These calculated values have been blurred a little, so none is exact.

We consider the MoSTe/WSTe vdW heterojunction, for which the approximate r²SCAN+rVV10 with HSE06 band edges electron barrier from the lower sheet into the upper is 0.04 eV.
With approximate r²SCAN+rVV10 with HSE06 band edges, the electron barrier from the lower sheet into the upper for the Mo0.5W0.5S2/HfSe2 vdW heterojunction is about 0.21 eV.
The approximate r²SCAN+rVV10 with HSE06 band edges number for the electron barrier from the lower sheet into the upper of the GeI2/HfSe3 vdW heterojunction is 0.95 eV.
Turning to ZrSSe on MoSTe (remark: unreliable, as it has next to no gap), the approximate r²SCAN+rVV10 with HSE06 band edges electron barrier from the lower sheet into the upper amounts to -0.74 eV.
With the approximate r²SCAN+rVV10 with HSE06 band edges functional, the electron barrier from the lower sheet into the upper for the Mo0.25W0.75S2/MoTeS vdW heterojunction works out to 0.7 eV.
The entry for GeBi2Te4 on HfSe2 records the approximate r²SCAN+rVV10 with HSE06 band edges electron barrier from the lower sheet into the upper as 0.0 eV.
In the approximate r²SCAN+rVV10 with HSE06 band edges description of the PbBi2Te4/In2Se3-oct vdW heterojunction, the electron barrier from the lower sheet into the upper is -0.20 eV.
Our approximate r²SCAN+rVV10 with HSE06 band edges estimate of the electron barrier from the lower sheet into the upper for the WSSe/PtSeTe vdW heterojunction is 0.41 eV.
